Crystal & Space group & Theory & CBM effective mass [m_e] \\
\hline
La11Tl2V6O32 & P1 & ML-r2SCAN+U & 15 \\
CdO2F & Pnna & ML-r2SCAN meta-GGA & 10 \\
K2Ba3TePd3Cl24 & Fm-3m & ML-r2SCAN+rVV10 & 1.2 \\
Na4PdP2S8 & P-1 & ML-r2SCAN meta-GGA & 3 \\
Na2BeGeO4 & P2_1/c & ML-r2SCAN meta-GGA & 0.5 \\
CsSnSe2Br & P21/m & ML-r2SCAN+rVV10 & 0.4 \\
NaSbP2O7 & Pnma & ML-r2SCAN+U & 2.0 \\
Cu2BeSiS4 & I-42m & ML-r2SCAN meta-GGA & 0.6 \\
calcium magnesium zinc fluoride CaMgZnF6 & P1 & ML-r2SCAN meta-GGA & 0.6 \\
barium strontium silver arsenide BaSr3Ag4As4 & P2/c & ML-r2SCAN meta-GGA & 0.14 \\
Ba12Ge3Se4S11 & Imm2 & ML-r2SCAN+rVV10 & 0.7 \\
N10H2Bi4O2Se & P-1 & ML-r2SCAN+rVV10 & 0.7 \\
radium molybdenum oxide Ra3Mo2O9 & R-3c & ML-r2SCAN meta-GGA & 5 \\
BaB2Se4 & Cc & ML-r2SCAN+rVV10 & 1.3 \\
LiMgInF6 & P42nm & ML-r2SCAN meta-GGA & 0.6 \\
cadmium beryllium sulfide CdBeS2 & Pna2_1 & ML-r2SCAN+rVV10, without spin-orbit coupling, over all directions & 0.28 \\
CdTcBr6 & P-31m & ML-r2SCAN+rVV10 & 7 \\
C16H15FN4O & P-1 & ML-r2SCAN+rVV10 & 7 \\
As12H6O4 & P-1 & ML-r2SCAN+rVV10 & 0.9 \\
Ba16GeO17 & P-1 & ML-r2SCAN+rVV10 & 1.0 \\
zinc cadmium sulfide ZnCd2S4 & P-42m & ML-r2SCAN+rVV10 & 0.4 \\
CsKTeSeO7 & P2/c & ML-r2SCAN meta-GGA & 0.7 \\
Si4Sn3O12 & P-1 & ML-r2SCAN meta-GGA & 1.9 \\
manganese iron selenide Mn3FeSe4 & P-43m & ML-r2SCAN meta-GGA & 2.5 \\
Mg4As2O & Pc & ML-HSE06 hybrid DFT & 0.25 \\
yttrium thallium oxide YTl3O6 & P1 & ML-r2SCAN meta-GGA & 0.22 \\
radium iron tantalum oxide Ra3FeTa2O9 & C2/m & ML-r2SCAN+U & 1.1 \\
Ca4TiSiAs13 & P-1 & ML-r2SCAN meta-GGA & 0.8 \\
potassium silver nickel fluoride KAgNi2F6 & P4/mmm & ML-r2SCAN+U & 0.6 \\
MnSn2Pb2I4Br6 & P21/c & ML-r2SCAN+rVV10 & 0.7 \\
yttrium zinc oxide Y2Zn2O5 & Cmc2_1 & ML-r2SCAN meta-GGA & 0.4 \\
strontium indium sulfide Sr3In2S6 & C2/c & ML-r2SCAN meta-GGA & 0.4 \\